Surrogate-model predictions

| compound | symmetry | case | functional | remark | result |
|---|---|---|---|---|---|
| HfZrO4 | Pc | complex of a B_Zr substitution and Ti replacing a Hf atom, an ordered alloy | ML-estimated HSE06 | shallow levels aren't counted | -3/-4 charge-state transition energy above the VBM 5.56 eV |
| corundum (Al2O3) | - | complex of substitutional F on the O sublattice and interstitial Cu | ML-HSE06 | shallow levels aren't counted | +2/0 ionization level above the VBM 6.23 eV |
| monoclinic ZrO2 | - | Ca on the Zr sublattice as a nearest neighbour of the As_O substitutional defect | estimated HSE06 | - | binding energy (Fermi level at the conduction band's bottom) -0.34 eV |
| β-Ga2O3 | - | Mo_Ga-Li_i pair | ML-HSE06 | - | E_B (neutral) 0.08 eV |
| 3C-SiC | - | Cl at a site normally held by C and the P-on-C substitution on neighbouring sites | estimated HSE06 | shallow levels aren't counted | charge transition level (+1/0) below the conduction band minimum 0.03 eV |
| crystalline InGaZnO4, with Ga and Zn ordered in rows | - | nearest-neighbor pair of N on the O site and Fe substituting for In | ML-predicted HSE06 | - | energy released by the reaction Fe_In(0) + N_O(0) → Fe_In–N_O(0) 0.17 eV |
| quartz-type GeO2 | - | substitutional Mn on the Ge site immediately neighbouring one K atom in place of a host Ge atom | ML-estimated HSE06 | - | binding energy for K_Ge(-1) + Mn_Ge(+1) → K_Ge–Mn_Ge(0) 1.92 eV |
| α-quartz SiO2 | - | H_i interstitial beside a vacant Si site | ML-estimated HSE06 | shallow levels aren't counted | 0/-1 ionization level above the VBM 3.12 eV |
| monoclinic HfO2 | P21/c | first-neighbour pair formed by Be at a site normally held by Hf and Ca at a site normally held by Hf | estimated HSE06 | - | binding energy (positive if they attract) (Be_Hf(+1) + Ca_Hf(0) → Be_Hf–Ca_Hf(+1)) 1.53 eV |
| hexagonal GaN | - | Hf atom occupying a Ga site paired with Hf substituting for Ga | estimated HSE06 | shallow levels aren't counted | ε(+2/+1) − E_V 2.99 eV |
| ZnTe | F-43m | Sc_Zn + V_Zn complex with charge -1, zinc-blende | ML-predicted HSE06 | - | migration energy 1.4 eV |
| rock-salt MgO | - | Na_Mg-Cl_i pair | ML-HSE06 | - | fixed-charge binding energy for Na_Mg(-1) + Cl_i(-1) → Na_Mg–Cl_i(-2) 0.02 eV |
| silicon | - | Be_Si-Pt_Si complex | estimated HSE06 | - | pair binding energy at total charge 0 1.93 eV |
| zinc-blende SiGe | - | B on Ge's site next to O on Ge's site, an ordered alloy | estimated HSE06 | - | reaction energy gain for B_Ge(-1) + O_Ge(+1) → B_Ge–O_Ge(0) 0.36 eV |
| bixbyite In2O3 | - | Zn replacing an In atom paired with interstitial Mn | estimated HSE06 | shallow levels aren't counted | +3/+2 level, VBM-referenced 0.78 eV |
| cubic Y2O3 | Ia-3 | N_O-Fe_i complex | ML-HSE06 | - | fixed-charge binding energy for N_O(-1) + Fe_i(0) → N_O–Fe_i(-1) 0.33 eV |
| cubic diamond (C) | - | Be_C-Ti_C pair | estimated HSE06 | - | pair binding energy for a Fermi level at mid-gap 2.04 eV |
| wurtzite AlN | P63mc | As on N's site next to interstitial vanadium (V, which isn't a vacancy) | estimated HSE06 hybrid DFT | shallow levels aren't counted | (3+/2+) level relative to the valence band maximum 1.71 eV |
| zinc-blende GaAs | F-43m | Nb_Ga-Te_As pair | ML-predicted HSE06 | shallow levels aren't counted | transition level above valence band (+2/+1) 0.2 eV |
| c-BN | - | aluminum at a boron site next to a F_N substitution | estimated HSE06 | - | complex binding energy for total charge +2 0.61 eV |
| TiO2 | P42/mnm | migration of interstitial Co, rutile, charge +2 | estimated r2SCAN | - | migration barrier 0.64 eV |
| ZnS | - | Si on S moving with a neighbouring V_S carrying total charge 0, zinc-blende | ML-predicted r2SCAN | - | activation energy for migration 2.06 eV |
| In0.5Ga0.5As, with In and Ga in alternate (001) planes (the real alloy is mostly random) | - | complex of selenium substituting for arsenic and the gallium vacancy | surrogate HSE06 | shallow levels aren't counted | transition level above valence band (-1/-2) 0.34 eV |
| La2O3 | P-3m1 | vacancy-assisted As on O sites (with V_O), q = -1, hexagonal | surrogate r2SCAN | - | migration barrier 2.06 eV |
| β-Si3N4 | P63/m | vacancy of N next to interstitial Na | ML-predicted HSE06 | shallow levels aren't counted | transition level above valence band (0/-1) 3.92 eV |
| zinc-blende CdTe | F-43m | Hf_Cd-Cl_i complex | surrogate HSE06 | - | energy released by the reaction Hf_Cd(+2) + Cl_i(-1) → Hf_Cd–Cl_i(+1) 0.81 eV |